β-BeO2H2(011) on top of c-BN(100) by ML-r2SCAN+rVV10 with HSE06 band edges => valence band lineup (BeO2H2 measured from BN) -3.16 eV
C9H18N4O5 (space group P21), H on N's site by ML-r2SCAN with HSE06 band edges (remark: further charges may be stable) => (0/−) acceptor level above the valence band 4.79 eV